# Approximate values from a learned model (not simulated directly)

## Cs2K9Ac3Te7O3 (space group P-1, No. 2)
ML-r2SCAN+rVV10 shifted to the HSE06 gap results
birefringence in the long-wavelength limit: 0.061